Machine-learning estimates, not calculations

low quartz (O2Si), vanadium interstitial adjacent to a selenium-for-oxygen substitution / estimated DFT-HSE06 / Eb (> 0 is attractive) for (Se_O–vanadium_i) (q = -1) from Se_O (q = 0) + vanadium_i (q = -1) 0.98 eV
cuprite Cu2O, interstitial H next to an extra, interstitial Li atom / ML-predicted HSE06 / equilibrium binding energy at mid-gap 0.55 eV
bixbyite In2O3, Mo replacing an In atom next to a Mn interstitial / estimated HSE06 / stabilization energy of the pair in Mo_In(+2) + Mn_i(+2) → Mo_In–Mn_i(+4) -1.19 eV
3C-SiC, Se_Si-Te_C pair / ML-estimated HSE06 / binding energy (positive if they attract) (Fermi level at the conduction band's bottom) 0.3 eV